Surrogate-model predictions

estimated r2SCAN+rVV10 gives a film of cubic PbS(111) on cubic AlSb(111)B a work of separation of 1.13 J/m².
estimated r2SCAN+rVV10 gives a film of monoclinic ZrO$_{2}$(11-1) on cubic Rb$_{2}$O(100) a work of separation of 0.4 J/m².
estimated r2SCAN+rVV10 predicts that a film of cubic Cu(100) on cubic NaF(100) (remark: this method failed a lab check: work of separation) has a work of separation of 0.37 J/m².
estimated r2SCAN+rVV10 gives a film of tetragonal SnO$_{2}$(100) on monoclinic Te$_{2}$O$_{5}$(100) a work of separation of 1.49 J/m².
estimated r2SCAN+rVV10 predicts that Fm-3m YH2(110) on P21/c Pd7Se2(001) has a work of separation of 2.85 J/m².
estimated r2SCAN+rVV10 gives a film of orthorhombic Ta$_{5}$B$_{6}$(010) on cubic Al(100) a work of separation of 3.64 J/m².
estimated r2SCAN+rVV10 predicts that Im-3m Li(110) on I4/mmm WSi2(101) has a work of separation of 2.28 J/m².
estimated r2SCAN+rVV10 gives a film of cubic ZrIr$_{3}$(100) on cubic AgBr(110) (remark: this method failed a lab check: work of separation) a work of separation of 1.92 J/m².
estimated r2SCAN+rVV10 predicts that a film of hexagonal MgB$_{2}$(10-10) on rhombohedral GaGeTe(0001) (remark: this method failed a lab check: work of separation) has a work of separation of 0.74 J/m².
estimated r2SCAN+rVV10 predicts that the corundum-structured Al$_{2}$O$_{3}$(01−12)–Au(001) interface (remark: this method failed a lab check: a work of adhesion's change between two substrates) has a work of separation of 0.87 J/m².
estimated r2SCAN+rVV10 predicts that a film of cubic KMgF$_{3}$(100) on tetragonal Cu$_{2}$CdSiTe$_{4}$(001) has a work of separation of 0.26 J/m².
estimated r2SCAN+rVV10 gives a film of tetragonal Cu$_{2}$ZnSnSe$_{4}$(100) on cubic RbF(100) a work of separation of 0.19 J/m².
estimated r2SCAN+rVV10 gives Fd-3m YRh2(110) on P21/c Sr2B2O5(001) (remark: this method failed a lab check: work of separation) a work of separation of 1.51 J/m².
estimated r2SCAN+rVV10 predicts that the Mg-terminated KMgF$_{3}$(001)–K(110) interface (remark: this method failed a lab check: a work of adhesion's change between two substrates) has a work of separation of 0.32 J/m².
estimated r2SCAN+rVV10 gives a film of cubic ThP(100) on monoclinic ZrTe$_{3}$(001) a work of separation of 1.06 J/m².
estimated r2SCAN+rVV10 gives Pmmn Cu3Al(001) on P63/mmc Sr(0001) a work of separation of 1.97 J/m².